Learned estimates of DFT results for known or invented materials (not simulated directly).

Sr2Al (P4/mmm); ML-r2SCAN; ε″ (interband, 0.5 eV) 48
Zr3Ru2Ge4 (C2/m); ML-r2SCAN; ε″ (interband, 0.5 eV) 58
InTi2Ge2 (I4/mmm, #139); ML-r2SCAN; ε″ (interband, 0.5 eV) 39.8
Y2Rh3In2 (R-3m); ML-r2SCAN; ε″ (interband, 0.5 eV) 55
Zr3Bi (I4/mmm); ML-r2SCAN; ε″ (interband, 0.5 eV) 55
BaCaAgSb3Rh2Au2 (P-4m2, #115); ML-r2SCAN; ε″ (interband, 0.5 eV) 50
BaAl5 (P6/mmm, #191); ML-r2SCAN; ε″ (interband, 0.5 eV) 72
AgGaTiTe3 (P21/m, #11); ML-r²SCAN+rVV10; ε″ (interband, 0.5 eV) 11.6